Machine-learning estimates for possibly hypothetical materials (not simulated directly)

| formula | symmetry | method | result |
|---|---|---|---|
| Y3Mg7Al9Zn35Ag4 | P63/mmc | ML-r2SCAN | elastic constant (C33) 151 GPa |
| Y2ScSbO7 | Imma | ML-r2SCAN | vibrational free energy (200 K) 56.1 meV/atom |
| O2PtZr2 | P-3m1 | ML-r2SCAN | interband ε2 (0.5 eV) 25.4 |
| Zr7Al2Ge4Rh7 | P-62m | ML-r2SCAN | interband ε2 (0.5 eV) 39.0 |
| K2Ac2MoCl5O4 | Cmm2 | ML-r2SCAN | vibrational free energy (298 K) -15 meV/atom |
| K2Pb2Si2O7 | P-3m1 | ML-r2SCAN | estimated least direct gap with spin-orbit coupling 3.68 eV |
| CaYMo6S8 | P-1 | ML-r²SCAN+rVV10 | net moment 0.000 μB/atom |
| CaNi4Sb2 | P42/mnm | ML-r2SCAN | formation energy with spin-orbit coupling -0.32 eV/atom |